Machine-learning estimates, not calculations

CoAl(100) on top of NdPt2(100) by ML-r2SCAN+rVV10 → interface separation energy 4.41 J/m²
HfSiS(001) on top of CuTe(001) by ML-r2SCAN+rVV10 → interface separation energy 0.31 J/m²